# Values estimated by a neural network for real and hypothetical materials

When the (100) surface of CsBH4 [P42/m] is calculated with ML-r²SCAN, the ionization potential is 6.8 eV. When a (001)-oriented surface of ZnBa$_{2}$N$_{2}$ [I4/mmm, #139] is calculated with ML-r²SCAN, the ionization potential is 1.7 eV. We ran ML-r²SCAN+rVV10 on a (010)-oriented surface of Bi$_{4}$SnMg$_{21}$BaTe$_{18}$ [I222, #23] and found that its ionization potential is 4.9 eV. We ran ML-r²SCAN on a (010)-oriented surface of LaP$_{2}$ [Cc, #9] and found that its ionization potential is 3.5 eV.